Machine-learning estimates for known or invented materials (not simulated directly):

When AlSb/AlxGa1−xP (x = 0.9375) on GaAs(001) is calculated with ML-HSE06 with spin–orbit coupling (remark: this method failed a lab check), the hole barrier from the first layer into the second is 1.53 eV. When Al0.25Ga0.75N/Mg0.375Cd0.25Zn0.375O on ZnO(10−10) is calculated with ML-HSE06 with spin–orbit coupling (remark: this method failed a lab check), the hole barrier from the first layer into the second is 0.17 eV. We ran ML-HSE06 with spin–orbit coupling on In0.9375Al0.0625As0.875Sb0.125/AlAs1−xSbx (x = 0.9375) on GaSb(001) (remark: this method failed a lab check) and found that its hole barrier from the first layer into the second is -0.06 eV. When ZnTe/In0.8125Ga0.1875As0.375Sb0.625 on InP(001) is calculated with ML-HSE06 with spin–orbit coupling (remark: this method failed a lab check), the hole barrier from the first layer into the second is -0.71 eV. We ran ML-HSE06 with spin–orbit coupling on ZnS1−xSex (x = 0.875)/In0.125Al0.5625Ga0.3125As0.3125Sb0.6875 on GaAs(110) (remark: this method failed a lab check) and found that its hole barrier from the first layer into the second is -1.77 eV. When InAs1−xSbx (x = 0.125)/InxGa1−xSb (x = 0.1875) on GaSb(001) is calculated with ML-HSE06 with spin–orbit coupling (remark: this method failed a lab check), the hole barrier from the first layer into the second is -0.50 eV. When CdTe/Hg0.375Cd0.625S0.25Te0.75 on CdTe(110) is calculated with ML-HSE06 with spin–orbit coupling (remark: this method failed a lab check), the hole barrier from the first layer into the second is -0.11 eV. When In0.1875Al0.0625Ga0.75As/AlAs0.5P0.5 on InP(001) is calculated with ML-HSE06 with spin–orbit coupling (remark: this method failed a lab check), the hole barrier from the first layer into the second is 0.57 eV. We ran ML-HSE06 with spin–orbit coupling on Si1−xGex (x = 0.75)/Si1−xGex (x = 0.03125) on Si(001) (remark: this method failed a lab check) and found that its hole barrier from the first layer into the second is 0.76 eV. We ran ML-HSE06 with spin–orbit coupling on InxGa1−xAs (x = 0.5)/MgTe on AlAs0.375Sb0.625(001) (remark: this method failed a lab check) and found that its hole barrier from the first layer into the second is 0.66 eV. We ran ML-HSE06 with spin–orbit coupling on GaAs/AlxGa1−xSb (x = 0.5) on InP(001) (remark: this method failed a lab check) and found that its hole barrier from the first layer into the second is -0.46 eV. We ran ML-HSE06 with spin–orbit coupling on InxGa1−xP (x = 0.1875)/InxAl1−xP (x = 0.125) on GaP(110) (remark: this method failed a lab check) and found that its hole barrier from the first layer into the second is 0.52 eV. We ran ML-HSE06 with spin–orbit coupling on InxGa1−xAs (x = 0.125)/AlAs1−xPx (x = 0.5) on Al0.4375Ga0.5625P(001) (remark: this method failed a lab check) and found that its hole barrier from the first layer into the second is 0.99 eV. We ran ML-HSE06 with spin–orbit coupling on In0.5Al0.5As0.625Sb0.375/GaSb on GaSb(001) (remark: this method failed a lab check) and found that its hole barrier from the first layer into the second is -0.51 eV. When GaAs1−xPx (x = 0.625)/InSb1−xPx (x = 0.375) on GaAs(110) is calculated with ML-HSE06 with spin–orbit coupling (remark: this method failed a lab check), the hole barrier from the first layer into the second is -1.16 eV. We ran ML-HSE06 with spin–orbit coupling on AlSb/In0.625Al0.375As0.5625Sb0.4375 on AlSb(001) (remark: this method failed a lab check) and found that its hole barrier from the first layer into the second is -0.01 eV.